{"compound": "junction between GaAs and Ga0.4375Al0.5625As, strained to GaAs0.875P0.125 (001)", "method": "ML-HSE06 + SOC", "remark": "this method failed a lab check", "valence band lineup (GaAs measured from Al0.5625Ga0.4375As) [eV]": 0.33}
{"compound": "BaPt2TiGe (100) surface", "space_group": "P21/m, monoclinic", "method": "ML-RPBE", "O adsorption energy (RPBE) [eV]": -1.50}
{"compound": "Al2Sn(BO3)2F2", "space_group": "I41/amd, tetragonal", "system": "C on the B site (CB)", "method": "ML-DFT-HSE06", "remark": "further charges may be stable", "(0/-) acceptor level above the valence band [eV]": 3.49}
{"compound": "CsAgZnS2", "space_group": "Cmme, orthorhombic", "method": "ML-r2SCAN+rVV10", "effective mass of electrons [m_0]": 0.42}
{"compound": "BeV2O4", "space_group": "P21/c", "method": "ML-r2SCAN+U", "shear modulus G [GPa]": 113}
{"compound": "Fr2PtTeS", "space_group": "Imm2, orthorhombic", "method": "ML-r2SCAN+rVV10", "hole effective mass [m_0]": 0.98}
{"compound": "scandium", "space_group": "Im-3m, cubic", "system": "vanadium dissolved at low concentration", "method": "ML-DFT-r2SCAN", "dissolution energy from the elemental solute [eV]": 0.61}
{"compound": "La6Bi6SeO20", "space_group": "P-4m2, tetragonal", "method": "ML-r2SCANh", "remark": "without LO-TO splitting", "highest optical phonon frequency at Γ [cm-1]": 644}
{"compound": "MgZr3C2N2", "space_group": "R-3m, rhombohedral", "method": "ML-DFT-r2SCAN", "formation energy per atom [eV/atom]": -1.29}
{"compound": "ZnTbGaSe3Te", "space_group": "P1, triclinic", "method": "ML-DFT-HSE06", "ε_inf": 7.01}
{"compound": "R-3 MgTiO3(10-14) on R-3m Bi2Te3(0001)", "method": "ML-r2SCAN+rVV10 with HSE06 band edges", "valence band lineup (MgTiO3 measured from Bi2Te3) [eV]": -2.90}
{"compound": "BiSb3Se6", "space_group": "Cm, monoclinic", "system": "Se interstitial (Se_i)", "method": "ML-DFT-HSE06", "remark": "further charges may be stable", "(+/0) donor level above the valence band [eV]": 0.30}